Estimates, from a fitted model

Columns: ML-estimated C_11 [GPa]; ML-estimated polycrystalline bulk modulus [GPa]; ML-estimated Debye temperature θ_D [K]; ML-estimated Young modulus [GPa]; ML-estimated enthalpy of formation [eV per atom]
Hg4Te3S is 63 48.4 138 37.5 -0.17
V0.5Cr0.5 is 310 184 463 179 -0.06
BaCsF3 is 66 36.6 220 42.0 -3.6
Ce4Al8La is 120 69 301 101 -0.51
TbAl4Cl15 is 20 11.5 175 14.1 -2.0
Zr0.6V0.4 is 120 101 202 60 -0.05
LaGe12Pd4 is 150 105 237 71 -0.36
ZnCr is 140 110 387 136 -0.05
Ni3SO6 is 220 117 513 146 -1.4
RbCdCl2.96Br0.04 is 47 25.7 199 31.4 -1.8
TeLiBr2 is 24 16.6 150 19.0 -1.0
Hf2TeN2 is 250 136 320 177 -1.6
Ga13As3P10 is 130 83 413 131 -0.49
MoC (molybdenum monocarbide) (P-6m2) is 637 357 784 567 -0.21
Sr3H6W2O10 is 110 58 329 74 -2.1
Fe0.4Sb0.6 is 130 80 283 120 -0.08